Formula & Space group & Theory & Bulk resistivity × electron mean free path [×10⁻¹⁶ Ω m²] \\
\hline
orthorhombic ZrNbNi$_6$ & Pmm2 & ML-DFT-r2SCAN & 14.8 \\